tetragonal Mg2NiCu3Ge4 [P-4m2] / ML-r2SCAN / elastic constant (C33): 139 GPa
AlO(AsO4) [P212121] / ML-r2SCAN+U / elastic constant (C33): 90 GPa
orthorhombic Co4TeAu4 [Amm2] / ML-r2SCAN / elastic constant (C33): 153 GPa
monoclinic Ga3CuSi3 [C2/m] / ML-r2SCAN / elastic constant (C33): 150 GPa
Hf6RuGa2 [P-62m] / ML-r2SCAN / elastic constant (C33): 177 GPa
BaZnAgO [P4/nmm] / ML-r2SCAN / elastic constant (C33): 81 GPa
NbZrPt2 [Pmmn] / ML-r2SCAN / elastic constant (C33): 335 GPa
orthorhombic Sm3ScCo13B6C [F222] / ML-r2SCAN / elastic constant (C33): 328 GPa
monoclinic EuPtSbO6 [P2/m] / ML-r2SCAN / elastic constant (C33): 216 GPa
tetragonal Sr3CaMg2 [P4/mmm] / ML-r2SCAN / elastic constant (C33): 23 GPa
Sc5LiAu4 [P4/mmm] / ML-r2SCAN / elastic constant (C33): 128 GPa
orthorhombic CaLa4MgGeN2 [Pmm2] / ML-r2SCAN+rVV10 / elastic constant (C33): 95 GPa
monoclinic Mg7Zn3Bi4Sb3Ru2 [C2/m] / ML-r2SCAN+rVV10 / elastic constant (C33): 96 GPa
hexagonal Sc6NiPd2 [P-62m] / ML-r2SCAN / elastic constant (C33): 109 GPa
Li2SiF6 [P-62m] / ML-r2SCAN / elastic constant (C33): 118 GPa
orthorhombic ScNiZn2 [Cmcm] / ML-r2SCAN / elastic constant (C33): 139 GPa